Estimates for ideal, clean interfaces

ML-estimated r2SCAN+rVV10 run on TiPtGe(100)/BaSnO3(100) junction finished: work of separation W_sep = 2.2 J/m²
ML-estimated r2SCAN+rVV10 run on P63/mmc PtSb(10-11) on Pnma LaAsTe(101) (remark: this method failed a lab check: work of separation) finished: work of separation W_sep = 1.4 J/m²
ML-estimated r2SCAN+rVV10 run on KYS2(0001)/LaSF(001) junction finished: work of separation W_sep = 0.3 J/m²
ML-estimated r2SCAN+rVV10 run on BaO2H2(001)/AgAlS2(101) junction finished: work of separation W_sep = 0.8 J/m²
ML-estimated r2SCAN+rVV10 run on AcH2(111)/NbPd3(101) junction finished: work of separation W_sep = 2.7 J/m²
ML-estimated r2SCAN+rVV10 run on FeNi3(100)/As2Te3(201) junction (remark: this method failed a lab check: work of separation) finished: work of separation W_sep = 2.5 J/m²
ML-estimated r2SCAN+rVV10 run on body-centered cubic W(110)/TaAs2(20-1) junction finished: work of separation W_sep = 3.5 J/m²
ML-estimated r2SCAN+rVV10 run on tetragonal MoO2(001)/A15 W(110) junction finished: work of separation W_sep = 3.5 J/m²